crystal  space group  functional  ab-plane hole mass [mₑ]
rhombohedral NiPdO3  No. 148  ML-r²SCAN+U  5
FrCs3Se2  R-3m  ML-r²SCAN+rVV10  2.8
hexagonal KCaLaF6  No. 174  ML-DFT (r2SCAN)  15
trigonal La6NiGe2S14  No. 143  ML-DFT (r2SCAN)  4
CaMg30HgO32  P4/mmm  ML-DFT (r2SCAN)  3
tetragonal Rb2SrSnO4  No. 82  ML-DFT (r2SCAN)  7
rhombohedral K3VO3Se  No. 161  ML-DFT (r2SCAN)  18
tetragonal PmTaBr8  No. 123  ML-r²SCAN+rVV10  2.1
InCrVF6  P312  ML-r²SCAN+U+rVV10  18
rhombohedral VHSe2  No. 160  ML-r²SCAN+rVV10  1.1
tetragonal Na2InBiS4  No. 82  ML-r²SCAN+rVV10  1.5
Cs2BaPa2O7  I4/mmm  ML-DFT (r2SCAN)  1.8
trigonal Rb3AcSb2O8  No. 164  ML-DFT (r2SCAN)  9
tetragonal TlSbCl2  No. 123  ML-r²SCAN+rVV10  0.31
tetragonal Zn5In2O8  No. 119  ML-r²SCAN+rVV10  1.6
rhombohedral K3MnZr7Cl20  No. 167  ML-r²SCAN+rVV10  11
tetragonal Ba2MgIn2O6  No. 139  ML-DFT (r2SCAN)  0.8
trigonal RbGaSiO4  No. 159  ML-DFT (r2SCAN)  7
tetragonal K2Li2TiSe4  No. 121  ML-r²SCAN+rVV10  1.4
tetragonal HfTiMoO6  No. 102  ML-r²SCAN+U  5
tetragonal CsDyTe4  No. 125  ML-r²SCAN+rVV10  0.21
AgAlGeS4  I-4  ML-DFT (r2SCAN)  2.4
rhombohedral Sr2La2CoMo2O12  No. 166  ML-r²SCAN+U  2.7
rhombohedral BaNpBr6  No. 148  ML-r²SCAN+rVV10  11
tetragonal SnP4  No. 92  ML-DFT (r2SCAN)  0.8
rhombohedral SnTcF6  No. 148  ML-DFT (r2SCAN)  4
trigonal TlLaCaBr6  No. 163  ML-r²SCAN+rVV10  1.2
hexagonal Ba3Ca3As2Se4  No. 189  ML-r²SCAN+rVV10  1.4
Rb2BrF  P4/nmm  ML-r²SCAN+rVV10  4
trigonal Mg2SrBr6  No. 162  ML-r²SCAN+rVV10  4
rhombohedral MgSc2GeO6  No. 146  ML-r²SCAN+U  5
tetragonal Rb2K5O2Cl3  No. 139  ML-r²SCAN+rVV10  1.1